* Ba3Ge2H16C19O8 in #11: ML-r²SCAN+rVV10 formation enthalpy -0.73 eV per atom
* ordered Sr1.5Ca0.5Sn0.25Ge0.75PbSe4 in #44: ML-r²SCAN+rVV10 formation enthalpy -1.40 eV per atom
* Mn2NiSe4 in #227: ML-DFT (r2SCAN) formation enthalpy -0.65 eV per atom
* Mo3Si3V2Zr in #63: ML-DFT (r2SCAN) formation enthalpy -0.57 eV per atom
* AlPd7Sb16Sr8 in #82: ML-HSEsol formation enthalpy -0.79 eV per atom
* AuLiRuTa in #47: ML-DFT (r2SCAN) formation enthalpy -0.24 eV per atom
* Au3GaSb in #11: ML-DFT (r2SCAN) formation enthalpy -0.04 eV per atom
* Bi2SbS3 in P-3m1: ML-DFT (r2SCAN) formation enthalpy -0.30 eV per atom